Surrogate-model predictions

Fm3̄m YSe(100) with a Pnma SrNbO₃(010) overlayer
functional: surrogate r2SCAN+rVV10
work of separation: 1.9 J/m²

Fm3̄m YH₂(110) with a Fd3̄m PrMg₂(110) overlayer
functional: surrogate r2SCAN+rVV10
work of separation: 1.7 J/m²

P3̄m1 CaMg₂Sb₂(101̄1) with a P3̄1m Ta₂N(112̄1̄) overlayer
functional: surrogate r2SCAN+rVV10
remark: this method failed a lab check: work of separation
work of separation: 1.4 J/m²

I4/m Nb₅Te₄(110) with an I4/mmm NbPd₃(101) overlayer
functional: surrogate r2SCAN+rVV10
work of separation: 2.4 J/m²

R3̄m SmSI(0001) with a Fm3̄m HgF₂(110) overlayer
functional: surrogate r2SCAN+rVV10
work of separation: 0.3 J/m²

R3̄m Sb(0001) with a P2₁3 CoSi(100) overlayer
functional: surrogate r2SCAN+rVV10
work of separation: 1.2 J/m²

F4̄3m GaP(100) with a P6₃mc PbI₂(0001) [4H polytype] overlayer
functional: surrogate r2SCAN+rVV10
work of separation: 0.3 J/m²

P4₂/mnm TiO₂(100) with a P3̄m1 CaI₂(0001) overlayer
functional: surrogate r2SCAN+rVV10
work of separation: 0.2 J/m²

P63/mmc TiSe(10-10) on Pm-3m NbIr3(100)
functional: surrogate r2SCAN+rVV10
work of separation: 3.3 J/m²

Rh(001) on MgWO4(−111) (wolframite structure)
functional: surrogate r2SCAN+rVV10
remark: this method failed a lab check: a work of adhesion's change between two substrates
work of separation: 1.3 J/m²

R3c BiAlO₃(112̄0) with a Fd3̄m MgSc₂S₄(110) overlayer
functional: surrogate r2SCAN+rVV10
work of separation: 1.6 J/m²

Fd-3m LaRh2(110) on P-6m2 MoP(10-11)
functional: surrogate r2SCAN+rVV10
work of separation: 3.5 J/m²